Calculated results with some random noise added

HfO2 in Pca21, F at a site normally held by O immediately neighbouring one Sc atom in place of a host Hf atom by approximate HSE06 => association energy for F_O(+1) + Sc_Hf(0) → F_O–Sc_Hf(+1) 0.4 eV